Values estimated by a neural network for known or invented materials (not first-principles results).

At the ML-r²SCAN+rVV10 level, a-Al₀.₆₄Na₀.₃₆O₁.₁₄ (remark: a learned potential made the glass) shows a Young's modulus of 87 GPa.
According to ML-r²SCAN, MgBe2H6 (P21/c) has a rigidity modulus of 16.7 GPa.
At the ML-r²SCAN with HSE06 band edges level, a vanadium vacancy in Ag₂V₂Te₃ (P6₃/mmc) (at the chemical potential limit most favorable to the defect) (remark: further charges may be stable) shows a formation energy (E_F = E_g/2) of 0.10 eV.
At the ML-r²SCAN+rVV10 with HSE06 band edges level, the RhTe₂–1L WSSe (Se side down) interface (remark: this method failed a lab check) shows an electron barrier height of 1.48 eV.